# Properties predicted by machine learning

According to ML-r2SCAN+rVV10 shifted to the HSE06 gap, Zn2Ba3Cs2As4S13 [C2/m] has a zero-frequency electronic birefringence Δn(0) of 0.128.
According to ML-r2SCAN shifted to the HSE06 gap + spin-orbit coupling, Bi4SnTa2Ca2O15 [P21] has a zero-frequency electronic birefringence Δn(0) of 0.049.
At the ML-r2SCAN+rVV10 shifted to the HSE06 gap level, Sn3BaBr8 [R-3m] shows a zero-frequency electronic birefringence Δn(0) of 0.084.
According to ML-r2SCAN shifted to the HSE06 gap, Bi2CaSr3O9 [P-3m1] has a zero-frequency electronic birefringence Δn(0) of 0.0195.
According to ML-r2SCAN shifted to the HSE06 gap, Pb6CuCaBa3O17 [Ama2] has a zero-frequency electronic birefringence Δn(0) of 0.064.
At the ML-r2SCAN+U shifted to the HSE06 gap level, PtCoBa3O6 [C2/c] shows a zero-frequency electronic birefringence Δn(0) of 0.076.
At the ML-r2SCAN+U+rVV10 shifted to the HSE06 gap level, NiN2H6Br2 [C2/m] shows a zero-frequency electronic birefringence Δn(0) of 0.106.
At the ML-r2SCAN+rVV10 shifted to the HSE06 gap level, Sn2LaF8 [P2/m] shows a zero-frequency electronic birefringence Δn(0) of 0.072.
According to ML-r2SCAN shifted to the HSE06 gap, NpNaP2O8 [C2/m] has a zero-frequency electronic birefringence Δn(0) of 0.094.
At the ML-r2SCAN+U shifted to the HSE06 gap level, Ra2GaAl2Si3O13H [P21/m] shows a zero-frequency electronic birefringence Δn(0) of 0.0153.
According to ML-r2SCAN+rVV10 shifted to the HSE06 gap, Rb2NpBr4H2 [C2/m] has a zero-frequency electronic birefringence Δn(0) of 0.050.
According to ML-r2SCAN shifted to the HSE06 gap, NbLiO3 [R3c] has a zero-frequency electronic birefringence Δn(0) of 0.099.